Machine-learning estimates, not calculations

surrogate HSE06 predicts that Fe migration by the interstitial mechanism in HfO2 [Pca21] (polar orthorhombic, charge 0) has a migration barrier of 1.58 eV.